Estimates, from a fitted model

For each compound: ML-estimated band gap energy [eV]; ML-estimated highest optical mode frequency [cm^-1]; ML-estimated formation enthalpy [eV per atom]
Ba3.92Zn0.08Bi3Se8Cl | 1.1 190 -1.40
CuGa0.9Sn0.1S2 | 2.2 371 -0.71
InCa3P3 | 1.5 331 -1.10
Hg3Rb2S4 | 2.6 336 -0.69
Al3AgSb2Se2 | 1.5 377 -0.50
Bi4V4La2SO18 | 2.3 961 -2.31
Mo3Mn7O15 | 2.3 780 -2.05
Sn0.67Ca0.33S | 1.3 267 -1.11